Surrogate-model predictions

[ML-HSE06] Al2O3, Ru in interstitial configuration in the +3 charge state, θ-phase: migration barrier = 1.34 eV
[ML-r2SCAN] SiC (F-43m), As migration by the vacancy mechanism, 3C, on Si's site, paired with a vacancy of Si, charge +3: diffusion barrier = 6.69 eV